{"formula": "amorphous Y0.94Sr0.06O1.47", "xc": "ML-r²SCAN with HSE06's shift", "remark": "a learned potential made the glass; this method failed a lab check", "predicted Tauc gap [eV]": 5.08}
{"formula": "amorphous Al0.4P0.35Ta0.25O2.1", "xc": "ML-r²SCAN with HSE06's shift", "remark": "a learned potential made the glass; this method failed a lab check", "predicted Tauc gap [eV]": 5.17}
{"formula": "amorphous Al64Ir36 oxide", "xc": "ML-r²SCAN with HSE06's shift", "remark": "a learned potential made the glass; this method failed a lab check", "predicted Tauc gap [eV]": 4.13}
{"formula": "amorphous Si56K24Na13Li7 oxide", "xc": "ML-r²SCAN with HSE06's shift", "remark": "a learned potential made the glass; this method failed a lab check", "predicted Tauc gap [eV]": 5.68}